Surrogate-model predictions

ML-predicted r2SCAN+rVV10 gives TiAl-terminated antiperovskite-structured Ti3AlN(001) covered by Sn(100) (remark: this method has passed no lab check, and failed one on pairs that react) a work of separation W_sep of 2.18 J m-2.
ML-predicted r2SCAN+rVV10 predicts that NiB(111) on a Mo2B(001) substrate has a work of separation W_sep of 5 J m-2.
ML-predicted r2SCAN+rVV10 predicts that Rh(001) on Mo2C(110) (ζ-Fe2N structure) (remark: this method has passed no lab check, and failed one on pairs that react) has a work of separation W_sep of 4.98 J m-2.
ML-predicted r2SCAN+rVV10 predicts that LaPb3(110) on a ScNiSb(110) substrate (remark: this method failed a lab check: work of separation) has a work of separation W_sep of 1.44 J m-2.
ML-predicted r2SCAN+rVV10 gives ZrTe2(0001) on a Cs2O(0001) substrate (remark: this method failed a lab check: work of separation) a work of separation W_sep of 0.55 J m-2.
ML-predicted r2SCAN+rVV10 predicts that Sb(0001) on a MoB2(01-12) substrate has a work of separation W_sep of 1.41 J m-2.
ML-predicted r2SCAN+rVV10 gives Au(100) on a CuAu3(110) substrate a work of separation W_sep of 2.6 J m-2.
ML-predicted r2SCAN+rVV10 predicts that Pm-3m ScPt3(110) on Cmm2 V2MoO8(010) (remark: this method failed a lab check: work of separation) has a work of separation W_sep of 2.47 J m-2.